Estimated by a model fitted to DFT

{"compound": "monoclinic hafnia", "space_group": "P21/c, No. 14", "system": "tantalum–copper complex (Ta_Hf–Cu_i)", "method": "estimated DFT-HSE06", "E_bind ((Ta_Hf-Cu_i)^0 formed from Ta_Hf^0 + Cu_i^0, isolated defects minus complex) [eV]": 0.66}